Surrogate-model predictions for known or invented materials.

[ML-HSE06+SOC] AlAs1−xSbx (x = 0.25)/AlAs1−xSbx (x = 0.0625) heterojunction grown on ZnTe(001) (remark: this method failed a lab check): hole barrier from the first layer into the second = 0.13 eV
[ML-r2SCAN+rVV10] monolayer ZrS2/Mg (10-10): unrelaxed work of separation = 1.13 J/m²
[ML-r2SCAN with HSE06's shift] amorphous Se22Te78 (remark: a learned potential made the glass; this method failed a lab check): estimated Tauc gap = 0.55 eV
[ML-r2SCAN with HSE06 band edges] Sm on α-Ga2O3(11-20) (remark: this method failed a lab check; 4f levels left out): electron barrier = 0.22 eV
[ML-HSE06] LiCu2PSe4 in I-4: static dielectric constant = 9.5
[ML-r²SCAN] Ag1 Ba4 F10 in C2/m: estimated band gap = 0.90 eV
[ML-r2SCAN+rVV10] amorphous Ni–Te–Se (41 at.% Ni, 42 at.% Te and 17 at.% Se) (remark: a learned potential made the glass): density = 6.13 g/cm³
[ML-HSE06] Li4 O6 Ti1 in P-6c2: estimated band gap = 3.94 eV
[ML-r2SCAN+rVV10] R-3m RbErO2(0001) on P63/mmc CuScO2(11-20) (remark: this method failed a lab check): work of separation = 0.32 J/m²
[ML-HSE06] amorphous SiAlOx (Si:Al = 96:4) (remark: a learned potential made the glass): estimated gap with tail states = 6.26 eV
[ML-r²SCAN] Al3Ga3As4P2 in I4/mmm: static dielectric constant = 13.1
[ML-HSE06+SOC] Al0.25Ga0.75As0.625P0.375/GaAs1−xPx (x = 0.9375) heterojunction grown on GaAs(001) (remark: this method failed a lab check): electron barrier from the first layer into the second = -0.25 eV
[ML-r2SCAN+rVV10] (10-17)-oriented Ac2 Ge3 Te6 surface in R-3m: surface energy = 0.38 J/m²
[ML-r2SCAN+rVV10] amorphous S62Mg27Y11 oxide (remark: a learned potential made the glass): density = 3.10 g/cm³
[an ML model of a dielectric-dependent hybrid+SOC] BaHfxGe1−xO3 (x = 0.5)/PbHfO3 heterojunction grown on La0.5Bi0.5InO3(001) (remark: this method failed a lab check): hole barrier from the first layer into the second = -0.98 eV
[ML-HSE06] K7Y7SnSe7S10 in Cc: estimated band gap = 1.93 eV